# Properties predicted by machine learning for real and hypothetical materials (not simulated directly)

ML-HSE06+SOC gives the interface of HgₓMg₁₋ₓSe (x = 0.0625) with AlP, pseudomorphic on InP(001) (remark: this method failed a lab check) an electron barrier from the first layer into the second of -0.40 eV.